Values estimated by a neural network for possibly hypothetical materials.

Crystal & Method & Remark & φ$_{Bn}$ [eV] \\
\hline
Ni$_3$Si/ZnO(10$\bar{1}$0) Schottky contact & ML-r2SCAN with HSE06 band edges & this method failed a lab check & -0.02 \\
VB/InP(001) Schottky contact & ML-r2SCAN with HSE06 band edges & this method failed a lab check & 0.36 \\
NbB on GaP(001) & ML-r2SCAN with HSE06 band edges & this method failed a lab check & 1.14 \\
Lu$_3$Si$_5$/InGaP$_2$(110) Schottky contact & ML-r2SCAN with HSE06 band edges & this method failed a lab check & 0.72 \\
ZrIr$_3$/GaN(0001) Schottky contact & ML-r2SCAN with HSE06 band edges & this method failed a lab check & 1.29 \\
ZrPt$_3$/In$_2$AsP(001) Schottky contact & ML-r2SCAN with HSE06 band edges & this method failed a lab check & 0.03 \\
HfZn$_2$/InAlAs$_2$(110) Schottky contact & ML-r2SCAN with HSE06 band edges & this method failed a lab check & 0.41 \\
LaGa$_2$/GaAs(001) Schottky contact & ML-r2SCAN with HSE06 band edges & this method failed a lab check & 0.35 \\